Estimated by a model fitted to DFT

α-Al2O3 in R-3c, Be on Al's site next to Zr on Al's site by surrogate HSE06 (remark: shallow levels aren't counted) -> E(0/+1) - E<sub>VBM</sub> 0.75 eV